Mg6Al4MoWO18 (P312) by ML-HSE06 -> estimated bandgap 3.64 eV
K3Sb7O9S3 (P63) by ML-DD-r2SCANH with spin-orbit coupling -> estimated bandgap 3.44 eV
Y5Te5S2 (C2/m) by ML-HSE06 -> estimated bandgap 0.00 eV
KLaCdCl6 (P-31c) by ML-HSE06 -> estimated bandgap 5.90 eV
K2UZrS4 (P2/m) by ML-HSE06 -> estimated bandgap 0.00 eV
Pt2IrO6 (P42/mnm) by ML-HSE06 -> estimated bandgap 0.43 eV
LiBiS2 (C2/c) by ML-DD-RSH-CAM with spin-orbit coupling -> estimated bandgap 0.93 eV
Gd4LuBiV6O24 (C2) by ML-HSE06 -> estimated bandgap 4.29 eV
KNaBi2Ti2O8 (P21) by ML-HSE06 -> estimated bandgap 3.91 eV
HgTeInS3 (R3m) by ML-DD-RSH-CAM with spin-orbit coupling -> estimated bandgap 0.89 eV
AsMgO(PO4) (P-1) by ML-HSE06 -> estimated bandgap 5.75 eV
CaV6O11 (P21/m) by ML-HSE06 -> estimated bandgap 1.24 eV
C8H12BaN2O8 (P21/c) by ML-HSE06 -> estimated bandgap 5.96 eV
Bi2Cu2Ti3O10 (Cmce) by ML-HSE06 -> estimated bandgap 2.28 eV
CuAlSnSe4 (Imma) by ML-HSE06 -> estimated bandgap 0.68 eV
KMgZnBr5 (C2/c) by ML-HSE06 -> estimated bandgap 4.78 eV